Machine-learning estimates, not calculations

compound  space group  case  theory  complex binding energy (energy cost of separating the pair) for O_C (q = +2) + Mn_i (q = +1) -> (O_C–Mn_i) (q = +3) [eV]
4H-SiC  P63mc  O on C's site next to interstitial Mn  ML-predicted HSE06  -0.71